{"formula": "VCo2Ga on ZnSe(110)", "xc": "ML-r2SCAN with HSE06 band edges", "remark": "this method failed a lab check", "electron barrier [eV]": 0.71}
{"formula": "YCdSbSe", "sg": "R3m, #160", "xc": "ML-r2SCAN meta-GGA", "formation energy [eV per atom]": -1.08}